ML estimates for known or invented materials.

NaInSnSe4 [I-4], P on Se's site / ML-DD-RSH-CAM (remark: further charges may be stable) / charge-state transition level (0/-) referenced to the VBM: 1.75 eV
Cl3 O10 Sn4 Y5 [Cmc2_1], Se_Cl / ML-HSE06 (remark: further charges may be stable) / charge-state transition level (0/-) referenced to the VBM: 0.48 eV
O2 Si1 [I-42d], N_O / ML-HSE06 (remark: further charges may be stable) / charge-state transition level (0/-) referenced to the VBM: 3.94 eV
Bi1 Li1 S2 [R-3m], S_Bi / ML-r2SCAN with HSE06 band edges (remark: further charges may be stable) / charge-state transition level (0/-) referenced to the VBM: 0.70 eV